Surrogate-model predictions

Task: estimate the estimated r2SCAN+rVV10 result for a monoclinic LuTaO4 (010)/monoclinic Zn2V2O7 (110) stack.
Answer: work of interfacial separation 1.61 J/m^2

Task: estimate the estimated r2SCAN+rVV10 result for an orthorhombic TiGe2 (001)/fcc Au (100) stack.
Answer: work of interfacial separation 2.34 J/m^2